A fitted model's guesses (not first-principles results)

Compound & Symmetry & System & Functional & Remark & Result \\
\hline
amorphous Si67B27Al6 oxide & - & - & ML-r²SCAN with HSE06's shift & a learned potential made the glass; this method failed a lab check & estimated Tauc band gap 7.95 eV \\
F$_{12}$Mo$_{3}$RbTl$_{2}$ & R$\bar{3}$m, #166 & - & ML-r²SCAN+U & - & heat of formation -2.65 eV/atom \\
SiO$_{2}$/HfO$_{2}$ (amorphous, oxide dipole layer with C/Dy = 75/25) & - & - & ML-r2SCAN & a learned potential made the glass; this method failed a lab check; the HfO2 is largely crystalline & ΔV$_{T}$ -0.499 V \\
BaSSb$_{2}$Sr$_{3}$ & I4mm, #107 & at 300 K & ML-r²SCAN+rVV10 & - & isotopically pure κ$_{ph}$ 1.25 W m-1 K-1 \\
LiO$_{12}$Pu$_{3}$Rb$_{4}$ & Fmm2, #42 & - & ML-r2SCAN & - & estimated bandgap 0.66 eV \\
NdNi4P2 & P42/mnm & - & ML-r2SCAN & - & Drude plasma energy ħΩ_p 2.88 eV \\
Au$_{5}$K$_{3}$Mg & Imma, #74 & (0 0 1) facet & ML-r2SCAN & - & work function φ 2.69 eV \\
Al0.125Ga0.875As/GaP on Si0.75Ge0.25(110) & - & - & ML-HSE06 + SOC & this method failed a lab check & valence-band offset (Al$_{0.125}$Ga$_{0.875}$As minus GaP) 0.56 eV \\
AlCuMo$_{2}$O$_{8}$ & C2/c, #15 & - & ML-r2SCAN & - & heat of formation -2.14 eV/atom \\
Ca$_{5}$Mg$_{3}$S$_{6}$Se$_{2}$ & I$\bar{4}$2d, #122 & - & ML-r²SCAN+rVV10 & - & effective mass (holes) 1.26 m_e \\
Sr3S2O5 & Immm & - & ML-r²SCAN+U & - & average electron effective mass 0.80 m_e \\
P63/mmc Os(10-11) on P63/mmc ScAl3C3(0001) & - & - & ML-r²SCAN+rVV10 with HSE06 band edges & this method failed a lab check & φ$_{Bn}$ 0.69 eV \\
ruthenium dioxide/germanium(100) & - & - & ML-r2SCAN & - & γ$_{int}$ -1.24 J/m^2 \\
Ba$_{2}$LaNbO$_{6}$ & Fm$\bar{3}$m, #225 & - & ML-r2SCAN & - & estimated bandgap 3.56 eV \\
β-AlGaO$_{3}$/β-Al$_{0.5}$In$_{0.25}$Ga$_{1.25}$O$_{3}$, coherently strained to (010)-oriented β-AlIn$_{0.5}$Ga$_{0.5}$O$_{3}$ & - & - & an ML model of a dielectric-dependent hybrid + SOC & this method failed a lab check & valence-band offset (β-AlGaO$_{3}$ minus β-Al$_{0.5}$In$_{0.25}$Ga$_{1.25}$O$_{3}$) -0.09 eV \\
β-Al$_{0.75}$In$_{0.5}$Ga$_{0.75}$O$_{3}$/β-Al$_{0.25}$In$_{0.5}$Ga$_{1.25}$O$_{3}$, coherently strained to ($\bar{2}$01)-oriented β-Al$_{1.5}$Ga$_{0.5}$O$_{3}$ & - & - & an ML model of a dielectric-dependent hybrid + SOC & this method failed a lab check & conduction-band offset (β-Al$_{0.25}$In$_{0.5}$Ga$_{1.25}$O$_{3}$ minus β-Al$_{0.75}$In$_{0.5}$Ga$_{0.75}$O$_{3}$) -0.22 eV \\
GaIn4P5 & Imm2 & C on P's site & ML-HSE06 & further charges may be stable & (0/-1) acceptor level above the valence band 0.03 eV \\
Au$_{2}$Sn$_{3}$Sr$_{2}$ & Cmcm, #63 & - & ML-r2SCAN & - & heat of formation -0.62 eV/atom \\
bilayer CdPAlS4 & - & - & ML-r²SCAN+rVV10 & this method failed a lab check & work of adhesion 0.257 J/m^2 \\
tetragonal titanium aluminide (101)/hexagonal beryllium oxide (10$\bar{1}$0) & - & - & ML-r²SCAN+rVV10 with HSE06 band edges & this method failed a lab check & φ$_{Bn}$ 4.73 eV \\
K$_{0.5}$Na$_{0.5}$Ta$_{0.5}$Nb$_{0.5}$O$_{3}$/yttrium scandate, coherently strained to (001)-oriented SrTiO$_{3}$ & - & - & an ML model of a dielectric-dependent hybrid + SOC & this method failed a lab check & valence-band offset (K$_{0.5}$Na$_{0.5}$Ta$_{0.5}$Nb$_{0.5}$O$_{3}$ minus YScO$_{3}$) -0.05 eV \\
C20H13ClO2S & P-1 & Li on H's site & ML-r²SCAN with HSE06 band edges & further charges may be stable & (0/-1) acceptor level above the valence band 3.10 eV \\
amorphous Si63Fe37 oxide & - & - & ML-r2SCAN & a learned potential made the glass & static relative permittivity ε$_{r}$ 5.77 \\
Fe8CuAg2AuSb4 & I-42m & (110) surface & ML-r2SCAN & - & E$_{surf}$ 0.83 J/m^2 \\